Estimated by a model fitted to DFT

compound; case; theory; remark; thermodynamic charge transition level (0/-2) from the valence band [eV]
monoclinic HfO2; Na on Hf's site next to Ta on Hf's site; ML-HSE06; shallow levels aren't counted; 1.39